According to ML-r2SCAN+rVV10, melt-quenched amorphous Si0.53Al0.35Ca0.06Zr0.06O1.07N0.46 (remark: a learned potential made the glass) has a ρ of 3.01 g/cm³.

At the ML-r2SCAN+rVV10 level, melt-quenched amorphous In2O3–ZnO–GeO2–Ga2O3 (39 mol% In2O3, 41.1 mol% ZnO, 17 mol% GeO2, 2.8 mol% Ga2O3) (remark: a learned potential made the glass) shows a ρ of 6.23 g/cm³.

At the ML-r2SCAN+rVV10 level, amorphous Ga81Y19 oxide (remark: a learned potential made the glass) shows a ρ of 5.21 g/cm³.

At the ML-r2SCAN+rVV10 level, amorphous Se64Zr36 oxide (remark: a learned potential made the glass) shows a ρ of 4.44 g/cm³.

At the ML-r2SCAN+rVV10 level, amorphous La48Fe44Zr8 oxynitride with 28% N (remark: a learned potential made the glass) shows a ρ of 5.88 g/cm³.

According to ML-r2SCAN+rVV10, melt-quenched amorphous GeO2–Lu2O3–Ga2O3 (87.6 mol% GeO2, 7.9 mol% Lu2O3, 4.5 mol% Ga2O3) (remark: a learned potential made the glass) has a ρ of 4.75 g/cm³.

At the ML-r2SCAN+rVV10 level, melt-quenched amorphous Ge28Te31Se41 (at.%) (remark: a learned potential made the glass) shows a ρ of 4.72 g/cm³.

According to ML-r2SCAN+rVV10, melt-quenched amorphous SiO2–GeO2–Ta2O5 (62.6 mol% SiO2, 25.7 mol% GeO2, 11.7 mol% Ta2O5) (remark: a learned potential made the glass) has a ρ of 3.68 g/cm³.

According to ML-r2SCAN+rVV10, amorphous Si44Li31P25 oxide (remark: a learned potential made the glass) has a ρ of 2.36 g/cm³.

According to ML-r2SCAN+rVV10, melt-quenched amorphous Al0.65Hf0.27Sc0.08O1.36N0.19 (remark: a learned potential made the glass) has a ρ of 5.36 g/cm³.

At the ML-r2SCAN+rVV10 level, amorphous Zn49Al28W18Mg5 oxide (remark: a learned potential made the glass) shows a ρ of 5.24 g/cm³.

According to ML-r2SCAN+rVV10, amorphous Ga34Se39As27 (remark: a learned potential made the glass) has a ρ of 4.84 g/cm³.

According to ML-r2SCAN+rVV10, melt-quenched amorphous Ga21As31S48 (at.%) (remark: a learned potential made the glass) has a ρ of 3.61 g/cm³.

At the ML-r2SCAN+rVV10 level, amorphous Al76Si17P7 oxide (remark: a learned potential made the glass) shows a ρ of 2.93 g/cm³.

At the ML-r2SCAN meta-GGA level, a-Co39Ca34Al11Si16 (at.%) (remark: a learned potential made the glass) shows a ρ of 3.63 g/cm³.

According to ML-r2SCAN+rVV10, amorphous Y68Ta32 oxide (remark: a learned potential made the glass) has a ρ of 6.40 g/cm³.

According to ML-r2SCAN+rVV10, amorphous Si34Sn12Se54 (remark: a learned potential made the glass) has a ρ of 3.82 g/cm³.

At the ML-r2SCAN+rVV10 level, amorphous Fe43In39Sn18 oxide (remark: a learned potential made the glass) shows a ρ of 6.27 g/cm³.

According to ML-r2SCAN meta-GGA, a-Ta85B15 (at.%) (remark: a learned potential made the glass) has a ρ of 15.47 g/cm³.

At the ML-r2SCAN+rVV10 level, amorphous Ge43Sb16Se27Te14 (remark: a learned potential made the glass) shows a ρ of 5.25 g/cm³.

According to ML-r2SCAN+rVV10, amorphous Zn69Ga25S6 oxide (remark: a learned potential made the glass) has a ρ of 5.22 g/cm³.

According to ML-r2SCAN+rVV10, melt-quenched amorphous Al0.53Hf0.3Y0.17O0.95N0.47 (remark: a learned potential made the glass) has a ρ of 5.83 g/cm³.

According to ML-r2SCAN+rVV10, amorphous P26Te74 (remark: a learned potential made the glass) has a ρ of 5.18 g/cm³.

At the ML-r2SCAN+rVV10 level, amorphous Co89Lu11 oxide (remark: a learned potential made the glass) shows a ρ of 6.40 g/cm³.

According to ML-r2SCAN+rVV10, melt-quenched amorphous Ga19Te50Se31 (at.%) (remark: a learned potential made the glass) has a ρ of 5.23 g/cm³.

At the ML-r2SCAN meta-GGA level, a-Co83Al9Cr2B6 (at.%) (remark: a learned potential made the glass) shows a ρ of 8.10 g/cm³.

According to ML-r2SCAN+rVV10, melt-quenched amorphous Si0.51Al0.25Y0.24O1.11N0.43 (remark: a learned potential made the glass) has a ρ of 3.48 g/cm³.

According to ML-r2SCAN+rVV10, melt-quenched amorphous Al0.5La0.27Zr0.23O0.32N0.86 (remark: a learned potential made the glass) has a ρ of 4.83 g/cm³.

At the ML-r2SCAN meta-GGA level, a-Co86Ta5B9 (at.%) (remark: a learned potential made the glass) shows a ρ of 9.40 g/cm³.

According to ML-r2SCAN+rVV10, melt-quenched amorphous Zr0.58Ti0.29Ta0.09Al0.04O1.6N0.28 (remark: a learned potential made the glass) has a ρ of 5.42 g/cm³.

At the ML-r2SCAN+rVV10 level, melt-quenched amorphous Si0.81Zr0.19O1.17N0.55 (remark: a learned potential made the glass) shows a ρ of 3.12 g/cm³.

At the ML-r2SCAN+rVV10 level, melt-quenched amorphous In2O3-ZnO (molar ratio 92.3:7.7) (remark: a learned potential made the glass) shows a ρ of 6.87 g/cm³.